Learned estimates of DFT results for real and hypothetical materials (not simulated directly)

ML-HSE06 run on Mg3MnTa2Sb6 in C2/m finished: estimated band gap = 0.00 eV
ML-HSE06 run on monoclinic Ba5BiSbTeO12 in C2/c finished: estimated band gap = 3.56 eV
ML-HSE06 run on triclinic strontium ytterbium lutetium fluoride (Sr2YbLu2F13) in P-1 finished: estimated band gap = 6.35 eV
ML-HSE06 run on trigonal ordered Cs0.75Rb0.25BiCl4 in P-3m1 finished: estimated band gap = 3.79 eV
ML-GW (G0W0 from r2SCAN) run on monoclinic CsLi2(SH)3 in P21/m finished: estimated band gap = 5.99 eV
ML-HSE06 run on tetragonal Na2HgGeO4 in I-4 finished: estimated band gap = 2.76 eV
ML-HSEsol run on triclinic copper zinc aluminum selenide (Cu2ZnAlSe4) in P-1 finished: estimated band gap = 0.00 eV
ML-HSE06 run on monoclinic SeIrO4 in C2/m finished: estimated band gap = 0.15 eV
ML-HSE06 run on rhombohedral intermetallic CoRh2PtAl4 in R-3m finished: estimated band gap = 0.00 eV
ML-HSE06 run on orthorhombic intermetallic La3PtHg7 in Cmcm finished: estimated band gap = 0.00 eV
ML-G0W0 with spin-orbit coupling run on rhombohedral zinc phosphide (ZnP) in R3c finished: estimated band gap = 1.20 eV
ML-HSE06 run on In2P2O7 in P21/c finished: estimated band gap = 4.74 eV
ML-HSE06 run on monoclinic Ca5SnO4(BO3)2 in C2/m finished: estimated band gap = 5.31 eV
ML-GW (G0W0 from r2SCAN) run on luzonite-type In0.25Ga0.75N finished: estimated band gap = 2.27 eV
ML-HSE06 run on triclinic C13H13ClFe2S in P-1 finished: estimated band gap = 4.00 eV
ML-HSE06 run on tetragonal lithium yttrium sulfide (LiY5S8) in I-4 finished: estimated band gap = 2.83 eV
ML-HSE06 run on TlH3F4 in R-3c finished: estimated band gap = 6.31 eV
ML-HSE06 run on monoclinic hafnium titanium oxide (HfTi2O5) in Cc finished: estimated band gap = 2.11 eV
ML-HSE06 run on rhombohedral Ga2Te2Se in R-3m finished: estimated band gap = 0.15 eV
ML-HSE06 run on rhombohedral manganese aluminum titanium oxide (MnAl2TiO6) in R3 finished: estimated band gap = 3.41 eV
ML-HSE06 run on triclinic K16Na16(TeSO2)(TeO3)15 in P1 finished: estimated band gap = 4.36 eV
ML-HSE06 run on triclinic lutetium calcium oxide (Lu2Ca5O8) in P1 finished: estimated band gap = 5.38 eV
ML-HSE06 run on hexagonal cesium holmium sulfide (CsHoS2) in P63/mmc (remark: 4f levels left out) finished: estimated band gap = 3.08 eV
ML-GW (G0W0 from HSE06) run on Cu2GeS3 in Imm2 finished: estimated band gap = 0.56 eV
ML-HSE06+D3 run on trigonal gadolinium iridium oxide (Gd2IrO6) in P321 finished: estimated band gap = 2.13 eV
ML-HSE06 run on orthorhombic copper cobalt telluride (CuCoTe2) in Ibam finished: estimated band gap = 0.00 eV
ML-GW (G0W0 from HSE06) run on As2TeS2 in P-1 finished: estimated band gap = 1.81 eV
ML-HSE06 run on monoclinic potassium neptunium vanadium oxide (KNpV2O8) in C2/m finished: estimated band gap = 2.71 eV
ML-HSE06 run on rhombohedral NiTe2GeO6 in R3 finished: estimated band gap = 3.48 eV
ML-HSE06 run on Ca2Zn2Te3S in Cmm2 finished: estimated band gap = 2.36 eV
ML-HSE06 run on La6O8(O2) in P-31m finished: estimated band gap = 4.36 eV
ML-PBE0 run on Zn6GeBi4Se12O2 in I4/mmm finished: estimated band gap = 1.57 eV